Estimated by a model fitted to DFT

Within surrogate DFT-HSE06, the Co_{i}–Cd_{Ga} center in zinc-blende gallium arsenide is found to have a binding energy (positive if they attract) (Cd_Ga(-1) + Co_i(+1) → Cd_Ga–Co_i(0)) of 0.42 eV.
Cl on O's site next to Zn on Al's site in θ-Al2O3 [C2/m] was studied in estimated DFT-HSE06 (remark: shallow levels aren't counted), where its transition level above valence band (+2/+1) equals 0.14 eV.
The Cu_{i}–Nb_{Hf} center in monoclinic hafnium oxide [P2_1/c, no. 14] was studied in surrogate DFT-HSE06 (remark: shallow levels aren't counted), where its transition level above valence band (0/-2) equals 5.13 eV.
Li on B's site next to interstitial Na in h-BN [P63/mmc] was studied in ML-estimated DFT-HSE06, where its binding energy (positive if they attract) (Li_B(-2) + Na_i(+1) → Li_B–Na_i(-1)) equals 3.55 eV.
The Ta_{Si}–C_{N} center in beta-silicon nitride [P6_3/m, no. 176] was studied in ML-estimated DFT-HSE06, where its binding energy (positive if they attract) (C_N(0) + Ta_Si(+1) → C_N–Ta_Si(+1)) equals -0.19 eV.
The Cr_{i}–Mn_{Ti} center in anatase titanium dioxide [I4_1/amd, no. 141] was studied in ML-DFT-HSE06 (remark: shallow levels aren't counted), where its transition level above valence band (+6/+4) equals 1.13 eV.
Within ML-estimated DFT-HSE06, Mo on Si's site next to interstitial Na in 4H-SiC [P63mc] is found to have a binding energy (positive if they attract) (between neutral defects) of 1.44 eV.
The Na_{Zr}–Cl_{O} center in monoclinic zirconia [P2_1/c, no. 14] was studied in estimated DFT-HSE06, where its binding energy (positive if they attract) (Cl_O(+1) + Na_Zr(+1) → Cl_O–Na_Zr(+2)) equals 1.48 eV.
Within ML-estimated DFT-HSE06, the N_{i}–Si_{Sb} center in gallium antimonide-I is found to have a binding energy (positive if they attract) (Si_Sb(-1) + N_i(-1) → Si_Sb–N_i(-2)) of 0.13 eV.
Within estimated DFT-HSE06, the Fe_{i}–Na_{Hf} center in hafnium silicate [I4_1/amd, no. 141] (remark: shallow levels aren't counted) is found to have a transition level above valence band (-1/-2) of 4.05 eV.
Within ML-DFT-HSE06, Ca on Si's site next to a vacancy of O in alpha-quartz SiO2 [P3221] is found to have a binding energy (positive if they attract) (Ca_Si(-1) + v_O(+2) → Ca_Si–v_O(+1)) of 5.05 eV.
Within estimated DFT-HSE06, the Ni_{i}–Au_{Si} center in diamond cubic silicon is found to have a binding energy (positive if they attract) (between neutral defects) of 0.64 eV.
The Ni_{i}–Ti_{Ge} center in alpha-quartz germanium dioxide [P3_121, no. 152] was studied in ML-estimated DFT-HSE06 (remark: shallow levels aren't counted), where its transition level below conduction band (+2/+1) equals 3.22 eV.
The Se_{O}–In_{Sn} center in rutile tin dioxide was studied in ML-DFT-HSE06, where its binding energy (positive if they attract) (In_Sn(-1) + Se_O(+4) → In_Sn–Se_O(+3)) equals 2.4 eV.
Within surrogate DFT-HSE06, the Zr_{Zn}–Sn_{Zn} center in zincite (zinc oxide) (remark: shallow levels aren't counted) is found to have a transition level above valence band (+4/+3) of 1.59 eV.
Within ML-DFT-HSE06, P on Si's site next to interstitial Li in zinc-blende SiGe [F-43m] (an ordered alloy) is found to have a binding energy (positive if they attract) (P_Si(+1) + Li_i(+1) + 2 e⁻ → P_Si–Li_i(0)) of 0.15 eV.
The Mg_{W}–Cl_{S} center in 2H-tungsten disulfide was studied in surrogate DFT-HSE06, where its binding energy (positive if they attract) (Fermi level at the conduction band's bottom) equals 1.81 eV.
Migration of the palladium interstitial in zinc-blende indium phosphide (q = +2) was studied in ML-estimated DFT-r2SCAN, where its migration barrier equals 0.82 eV.
Migration of the copper interstitial in orthorhombic disilicon dinitride oxide (q = +2) was studied in ML-predicted DFT-r2SCAN, where its migration barrier equals 0.43 eV.
The La_{Zn}–Ga_{Zn} center in IGZO [P2/m, no. 10] (alloy in an ordered configuration) was studied in ML-predicted DFT-HSE06, where its binding energy (positive if they attract) (Ga_Zn(+1) + La_Zn(+1) → Ga_Zn–La_Zn(+2)) equals -0.26 eV.
The Zr_{Ga}–As_{N} center in wurtzite gallium nitride [P6_3mc, no. 186] was studied in ML-DFT-HSE06, where its binding energy (positive if they attract) (between neutral defects) equals -0.14 eV.
Migration of the hafnium interstitial in diamond-cubic germanium (q = 0) was studied in ML-estimated DFT-HSE06, where its migration barrier equals 1.81 eV.
Within ML-DFT-r2SCAN, vacancy-mediated arsenic diffusion on the ruthenium sublattice in hcp ruthenium is found to have a migration barrier of 1.94 eV.
Within ML-predicted DFT-HSE06, the Y_{Al}–Si_{N} center in wurtzite aluminum nitride (remark: shallow levels aren't counted) is found to have a transition level above valence band (+2/+1) of 1.57 eV.
The complex formed by a Si-on-Zn substitution and a B-on-Zn substitution in sphalerite (zinc monosulfide) was studied in ML-DFT-HSE06 (remark: shallow levels aren't counted), where its transition level above valence band (+1/-1) equals 3.24 eV.
The Be_{i}–Al_{Ga} center in zinc-blende gallium phosphide [F-43m, no. 216] was studied in estimated DFT-HSE06 (remark: shallow levels aren't counted), where its transition level above valence band (+2/0) equals 1.21 eV.
Within estimated DFT-HSE06, the H_{i}–Fe_{Be} center in alpha-beryllium oxide is found to have a binding energy (positive if they attract) (Fe_Be(0) + H_i(-1) → Fe_Be–H_i(-1)) of 1.18 eV.
The K_{Zr}–Hf_{Si} center in zircon-type ZrSiO4 was studied in ML-estimated DFT-HSE06 (remark: shallow levels aren't counted), where its transition level below conduction band (+1/-1) equals 5.7 eV.
Within ML-estimated DFT-r2SCAN, migration of the zirconium interstitial in fluorite-type calcium fluoride (q = +2) is found to have a migration barrier of 2.27 eV.
The Mg_{Mo}–As_{S} center in 2H-molybdenum disulfide was studied in ML-estimated DFT-HSE06, where its binding energy (positive if they attract) (between neutral defects) equals 1.07 eV.
Within surrogate DFT-HSE06, the Mn_{i}–H_{i} center in beta-gallium oxide [C2/m, no. 12] is found to have a binding energy (positive if they attract) (between neutral defects) of 0.23 eV.